Surrogate-model predictions

formula & space group & system & method & result \\
\hline
wurtzite GaN & P63mc & substitutional molybdenum on the gallium sublattice paired with substitutional zinc on the gallium sublattice & ML-estimated HSE06 & binding energy with the Fermi level at mid-gap 0.98 eV \\
Hf0.5Zr0.5O2 in hafnia's polar orthorhombic form, with Hf and Zr in alternate (001) planes & - & complex of beryllium in place of one zirconium atom and substitutional gallium on the hafnium sublattice & ML-predicted HSE06 & binding energy (positive if they attract) (between neutral defects) 1.17 eV \\
monoclinic ZrO2 & P21/c & Cl on O's site next to P on Zr's site & estimated HSE06 & charge-neutral pair binding energy 2.26 eV \\
litharge-type SnO & - & complex of a Na_i interstitial and an extra, interstitial Sn atom & estimated HSE06 & binding energy (attraction positive) for Na_i(+1) + Sn_i(+2) → Na_i–Sn_i(+3) -0.29 eV \\
corundum (Al2O3) & - & W on the Al sublattice adjacent to the Ca-on-Al substitution & ML-predicted HSE06 & energy released by the reaction Ca_Al(-1) + W_Al(+2) → Ca_Al–W_Al(+1) 1.03 eV \\
2H-WSe2 & - & Be_W substitutional defect directly beside Ta occupying one W site & ML-estimated HSE06 & binding energy, neutral complex from neutral partners 0.59 eV \\
monoclinic HfO2 & P21/c & C on O's site next to interstitial vanadium (V, which isn't a vacancy) & ML-predicted HSE06 & association energy (C_O[+4] + vanadiumᵢ[+3] → (C_O–vanadiumᵢ)[+7], positive = bound) -1.84 eV \\
zinc-blende BAs & - & complex of a F atom occupying an As site and Lu in place of one B atom & surrogate HSE06 & charge-neutral pair binding energy 2.11 eV \\
In0.5Ga0.5As, with In and Ga in alternate (001) planes (the real alloy is mostly random) & - & one Ti atom in place of a host In atom in the first coordination shell of substitutional Zn on the In site & surrogate HSE06 & binding energy (positive if they attract) (between neutral defects) 0.88 eV \\
orthorhombic Si2N2O & - & Sc on the Si sublattice paired with Cd at a site normally held by Si at nearest-neighbour distance & estimated HSE06 & energy lowering upon pairing, Cd_Si(-1) + Sc_Si(-1) → Cd_Si–Sc_Si(-2) -0.35 eV \\
zinc-blende ZnSe & - & complex of a vacant selenium site and a sodium interstitial & estimated HSE06 & binding energy of the complex formed via v_Se(-2) + Na_i(+1) → v_Se–Na_i(-1) 1.31 eV \\
zinc-blende GaAs & - & single N atom replacing As immediately neighbouring one F atom in place of a host As atom & estimated HSE06 & E_B (neutral) 0.5 eV \\
4H-SiC & - & extra O atom between lattice sites and Mg on the C sublattice on neighbouring sites & ML-predicted HSE06 & binding energy for all-neutral constituents 2.14 eV \\
bixbyite In2O3 & - & Mn on In's site next to W on In's site & estimated HSE06 & defect-pair binding energy for Mn_In(0) + W_In(+3) → Mn_In–W_In(+3) 0.24 eV \\
alpha-quartz SiO2 & P3221 & substitutional Ge on the Si sublattice next to a Zn_Si substitution & ML-HSE06 & energy released by the reaction Ge_Si(0) + Zn_Si(-1) → Ge_Si–Zn_Si(-1) 0.14 eV \\
zinc-blende GaP & - & C on P's site next to Si on Ga's site & ML-estimated HSE06 & binding energy of the pair in charge state 0 0.61 eV \\
HfSiO4 & I41/amd & B-on-Hf substitution next to Sc occupying one Hf site & surrogate HSE06 & binding energy with the Fermi level at mid-gap -0.18 eV \\
2H-MoS2 & - & Nb on Mo's site next to Re on Mo's site & ML-estimated HSE06 & binding energy (Fermi level at the conduction band's bottom) -0.07 eV \\
ceria (CeO2) & - & nearest-neighbour configuration of one Na atom in place of a host Ce atom and Zn on the Ce sublattice & ML-estimated HSE06 & binding energy when E_F lies at mid-gap -0.2 eV \\
zinc-blende SiGe & F-43m & Co on the Ge sublattice next to a single Pd atom replacing Ge, an ordered alloy & estimated HSE06 & binding energy for all-neutral constituents 0.42 eV \\
bixbyite Y2O3 & - & interstitial Ni atom as a nearest neighbour of one I atom in place of a host O atom & ML-estimated HSE06 & complex binding energy for total charge +4 -0.47 eV \\
hexagonal La2O3 & - & C on La's site next to Hf on La's site & estimated HSE06 & neutral complex dissociation energy 2.34 eV \\
zinc-blende InP & - & Sb on In's site next to Sn on In's site & ML-HSE06 & complex binding energy for total charge +3 -0.57 eV \\
Si-I & - & Ge atom occupying a Si site paired with interstitial Mn & ML-predicted HSE06 & association energy for Ge_Si(0) + Mn_i(+1) → Ge_Si–Mn_i(+1) 0.05 eV \\